Surrogate-model predictions

| formula | theory | remark | ideal work of separation [J m⁻²] |
|---|---|---|---|
| P63/mmc Sr(0001) on P-62m CaP(10-10) | ML-r²SCAN+rVV10 | this method failed a lab check: work of separation | 1.3 |
| zinc chloride (010) on a CuScS2(11-20) substrate | ML-r²SCAN+rVV10 | - | 1.1 |
| Pm-3m ScPt3(111) on P63/mmc Hf(0001) | ML-r²SCAN+rVV10 | - | 5 |
| iron monostannide (10-10) on a strontium molybdate (001) substrate | ML-r²SCAN+rVV10 | this method failed a lab check: work of separation | 0.5 |
| Pt(001) on VB(101) (CrB structure) | ML-r²SCAN+rVV10 | this method has passed no lab check, and failed one on pairs that react | 4.9 |
| Cmcm NbB(001) on Cmcm TiSi2(001) | ML-r²SCAN+rVV10 | - | 3.3 |
| HoRh(111) on a cesium hexachloroplatinate (111) substrate | ML-r²SCAN+rVV10 | this method failed a lab check: work of separation | 1.4 |
| antimony(0001) on a dysprosium oxytelluride (101) substrate | ML-r²SCAN+rVV10 | this method failed a lab check: work of separation | 0.3 |